At the ML-r²SCAN level, ZrAu2BaGe (P4/nmm, tetragonal) shows a plasma frequency of 3.0 eV.
At the ML-r²SCAN level, neutral V_Hf in Co2Hf3 (P4/mbm, tetragonal) (Hf-rich limit) shows a formation energy E_f of 2.9 eV.
According to ML-r²SCAN+rVV10, amorphous In65Fe26Sn9 oxide (remark: a learned potential made the glass) has a density of 6.5 g/cm3.
According to ML-r²SCAN, InSi4C4N(010) (Pmn21, orthorhombic) has an IP of 4.0 eV.